Estimated by a model fitted to DFT

Task: estimate the ML-estimated r²SCAN+rVV10 result for P63/mmc ZrNi3(0001) on P42/mnm TiO2(101) (remark: this method failed a lab check: work of separation).
Answer: work of separation 2.3 J/m²

Task: estimate the ML-estimated r²SCAN+rVV10 result for fcc Al(110) deposited on cubic YZn(110).
Answer: work of separation 2.3 J/m²